Rough figures, taken from calculations and perturbed at random.

For substitutional Al on Ge or Si sites at the Ge/Si(111) interface (1.95×10¹⁴ cm⁻²), we find the approximate HSE06 impurity energy at the interface relative to the Ge interior to be 0.12 eV.
Evaluating the E(solute at interface) − E(solute in bulk GaAs) for substitutional Be on the Ga or In site at the In$_{0.5}$Ga$_{0.5}$P/GaAs(001) heterointerface (1.56×10¹⁴ cm⁻²) with approximate r²SCAN gives about 0.0 eV.
We consider substitutional Te on the As or P site at the In$_{0.5}$Al$_{0.5}$As/InP(001) heterointerface (1.43×10¹⁴ cm⁻²), for which the approximate HSE06 E(solute at interface) − E(solute in bulk In$_{0.5}$Al$_{0.5}$As) is about -0.12 eV.
The approximate r²SCAN data give the E(solute at interface) − E(solute in bulk Al$_{0.5}$Ga$_{0.5}$As) for substitutional Ge on the Al or Ga site at the Al$_{0.5}$Ga$_{0.5}$As/GaAs(001) heterointerface (1.56×10¹⁴ cm⁻²) as 0.0 eV.
Our approximate r²SCAN estimate of the E(solute at interface) − E(solute in bulk Si$_{0.5}$Ge$_{0.5}$) for P_Ge or P_Si at the Si$_{0.5}$Ge$_{0.5}$/Ge(001) heterointerface (1.55×10¹⁴ cm⁻²) (remark: the alloy is an ordered stand-in) is about 0.06 eV.
For sulfur replacing germanium or silicon at the interface between the Ge layer and the Si$_{0.25}$Ge$_{0.75}$(001) substrate (1.59×10¹⁴ cm⁻²) (remark: the alloy is an ordered stand-in), the impurity energy at the interface relative to the Ge interior expected from approximate HSE06 is -0.23 eV.
For bismuth occupying Ge or Si lattice sites at the interface of Si$_{0.75}$Ge$_{0.25}$ on (110)-oriented silicon (0.6×10¹⁴ cm⁻²) (remark: the alloy is an ordered stand-in), the approximate r²SCAN E(solute at interface) − E(solute in bulk Si$_{0.75}$Ge$_{0.25}$) is 0.0 eV.
According to approximate r²SCAN, the E(solute at interface) − E(solute in bulk Si$_{0.75}$Ge$_{0.25}$) for magnesium occupying Ge or Si lattice sites at the interface of Si$_{0.75}$Ge$_{0.25}$ on (001)-oriented silicon (0.84×10¹⁴ cm⁻²) (remark: the alloy is an ordered stand-in) equals about 0.03 eV.
[approximate r²SCAN] The impurity energy at the interface relative to the Ge interior for Tl in place of Ge or Si at the interface of Ge on Si(001) (1.69×10¹⁴ per cm²) is 0.13 eV.
Question: For Sn_Ge or Sn_Si at the Si$_{0.5}$Ge$_{0.5}$/Ge(001) heterointerface (1.55×10¹⁴ cm⁻²) (remark: the alloy is an ordered stand-in), what is the E(solute at interface) − E(solute in bulk Si$_{0.5}$Ge$_{0.5}$) in approximate r²SCAN? Answer: 0.0 eV.
Our approximate r²SCAN estimate of the E(solute at interface) − E(solute in bulk GaN) for the fluorine interstitial at the interface between AlN and the GaN(0001) substrate (2.85×10¹⁴ cm⁻²) is -0.4 eV.
This section concerns substitutional N on the As or P site at the In$_{0.5}$Ga$_{0.5}$As/InP(001) heterointerface (1.43×10¹⁴ cm⁻²), whose E(solute at interface) − E(solute in bulk InP) in approximate r²SCAN is -0.01 eV.
[approximate HSE06] The impurity energy at the interface relative to the Ge interior for substitutional P on the Ge site at the GaAs/Ge(110) interface (1.46×10¹⁴ cm⁻²) is about -0.12 eV.
